Estimated by a model fitted to DFT

estimated hybrid DFT (HSE06) gives the (Sn<sub>Ga</sub>–F<sub>As</sub>) defect complex in ZB gallium arsenide an E<sub>bind</sub> for Fermi energy at the conduction band edge (positive = bound) of 1.49 eV.
estimated hybrid DFT (HSE06) gives the (Na<sub>i</sub>–Sc<sub>Al</sub>) defect complex in α-alumina [No. 167] an E<sub>bind</sub> for Sc<sub>Al</sub><sup>×</sup> + Na<sub>i</sub><sup>•</sup> ⇌ (Sc<sub>Al</sub>–Na<sub>i</sub>)<sup>•</sup> (positive = bound) of 0.15 eV.
ML-predicted hybrid DFT (HSE06) predicts that Lu on Hf's site next to W on Hf's site in HfO2 [Pca21] has an E<sub>bind</sub> for Fermi level at the host's own trapped hole's level (positive = bound) of 0.06 eV.
ML-predicted hybrid DFT (HSE06) gives the (Cu<sub>i</sub>–Sc<sub>Sn</sub>) defect complex in rutile tin dioxide an E<sub>bind</sub> for Sc<sub>Sn</sub>′ + Cu<sub>i</sub><sup>•</sup> ⇌ (Sc<sub>Sn</sub>–Cu<sub>i</sub>)<sup>×</sup> (positive = bound) of 0.94 eV.
estimated hybrid DFT (HSE06) gives the (Li<sub>i</sub>–V<sub>O</sub>) defect complex in rutile titanium dioxide an E<sub>bind</sub> for V<sub>O</sub><sup>••</sup> + Li<sub>i</sub><sup>•</sup> ⇌ (V<sub>O</sub>–Li<sub>i</sub>)<sup>•••</sup> (positive = bound) of 0.08 eV.
ML-estimated hybrid DFT (HSE06) gives the (Cu<sub>i</sub>–Fe<sub>Zr</sub>) defect complex in monoclinic ordered Hf<sub>0.5</sub>Zr<sub>0.5</sub>O<sub>2</sub> [No. 7] (chemically ordered alloy) an E<sub>bind</sub> for Fe<sub>Zr</sub><sup>•</sup> + Cu<sub>i</sub><sup>••</sup> ⇌ (Fe<sub>Zr</sub>–Cu<sub>i</sub>)<sup>•••</sup> (positive = bound) of 0.26 eV.
estimated hybrid DFT (HSE06) gives the (Sc<sub>Si</sub>–Ga<sub>O</sub>) defect complex in quartz (silica) [No. 154] an E<sub>bind</sub> for Ga<sub>O</sub><sup>••</sup> + Sc<sub>Si</sub>′ ⇌ (Ga<sub>O</sub>–Sc<sub>Si</sub>)<sup>•</sup> (positive = bound) of 3.73 eV.
ML-predicted hybrid DFT (HSE06) gives the (Sn<sub>Si</sub>–Co<sub>Si</sub>) defect complex in zinc-blende Si<sub>0.5</sub>Ge<sub>0.5</sub> (chemically ordered alloy) an E<sub>bind</sub> for Co<sub>Si</sub><sup>•</sup> + Sn<sub>Si</sub><sup>×</sup> ⇌ (Co<sub>Si</sub>–Sn<sub>Si</sub>)<sup>•</sup> (positive = bound) of 0.06 eV.